- KNa2TlI4 [P2/m, monoclinic], tellurium at the iodine position, growth conditions giving the lowest defect formation energy: ML-r²SCAN+rVV10 with HSE06 band edges (remark: further charges may be stable) formation energy with Fermi level in mid gap 0.42 eV